Crystal  Symmetry  Functional  Plasma energy ħω_p [eV]
Hf2CrZn  P4/mmm  ML-r2SCAN  3.60
TaRu2Be  Fm-3m  ML-r2SCAN+rVV10  5.35
yttrium gallium nitride (Y2GaN)  #166  ML-r2SCAN  4.01
intermetallic Pr6Zn5  #71  ML-r2SCAN  2.77
N2Rh12Si7  #174  ML-r2SCAN  2.25
Mg2Cd2Sn5Sb10Pb5F2  #63  ML-r2SCAN+rVV10  1.49
intermetallic Ti2TaNi9  #123  ML-r2SCAN  2.62
intermetallic CuNi3Sn2  #191  ML-r2SCAN  4.90